Predictions of a model fitted to DFT for known or invented materials (not simulated directly)

ML-r2SCAN run on Mg4Se5Zn in R3m (remark: without LO-TO splitting) finished: ω_max(Γ) = 330 cm^-1
ML-r2SCAN run on BeCeGe in P63/mmc finished: bulk modulus B = 79 GPa
ML-r2SCAN+rVV10 run on HgZnTeS in P-3m1 finished: bulk modulus B = 50 GPa
ML-r2SCAN+rVV10 run on Cs3RbPb2Ge2 in C2, (30-1) surface finished: ionisation energy = 2.0 eV